Rough figures, taken from calculations and perturbed at random.

For the pairing energy (energy released on pairing) for neutral pair from neutral constituents for a defect pair of a Ga antisite on the Zn site and H in an interstitial position (Ga_Zn–Hᵢ) in GaInO₄Zn (P2/m, an ordered alloy), the approximate DFT-HSE06 value is -0.40 eV.
The table lists the approximate DFT-HSE06 pairing energy (energy released on pairing) for neutral pair from neutral constituents for a defect pair of Si at the Ga position and a vacancy on the N sublattice (SiGa–VN) in alpha-GaN as 0.0 eV.
Approximate DFT-HSE06 pairing energy (energy released on pairing) for neutral pair from neutral constituents for O on N's site next to Si on B's site in BN (F-43m): 2.72 eV.
The predicted pairing energy (energy released on pairing) for neutral pair from neutral constituents for a defect pair of Mg at the Si position and K in an interstitial position (Mg_Si–Kᵢ) in α-quartz O₂Si (P3₂21) (remark: the host may rearrange around Mg_Si(0)), using approximate DFT-HSE06, is 7.12 eV.
Here the pairing energy (energy released on pairing) for neutral pair from neutral constituents for a defect pair of Ge at the Si position and H in an interstitial position (Ge_Si–Hᵢ) in beta-N₄Si₃ is given by approximate DFT-HSE06 as about 0.58 eV.
Note on a defect pair of Mg at the Hf position and Ta at the Hf position (MgHf–TaHf) in monoclinic HfO₂ (P2₁/c): pairing energy (energy released on pairing) for neutral pair from neutral constituents with approximate DFT-HSE06 is about 3.4 eV.
Evaluating the pairing energy (energy released on pairing) for neutral pair from neutral constituents for a defect pair of P at the Si position and Ti at the Hf position (PSi–TiHf) in hafnon (HfO₄Si) with approximate DFT-HSE06 gives 3.95 eV.
With approximate DFT-HSE06, the pairing energy (energy released on pairing) for neutral pair from neutral constituents for a defect pair of Ga at the Al position and Mg at the Al position (GaAl–MgAl) in wurtzite AlN is about 0.68 eV.
Evaluating the pairing energy (energy released on pairing) for neutral pair from neutral constituents for a defect pair of Be at the Ga position and In at the Ga position (BeGa–InGa) in wurtzite GaN (P6₃mc) with approximate DFT-HSE06 gives about -0.41 eV.
